# Estimates from a network trained on simulations for real and hypothetical materials (not calculations)

ML-r²SCAN on a learned potential's paths run on tricalcium divanadate (space group Cmce), calcium diffusion via vacancies, ion charge: 2, path: the easiest finished: migration barrier = 1.13 eV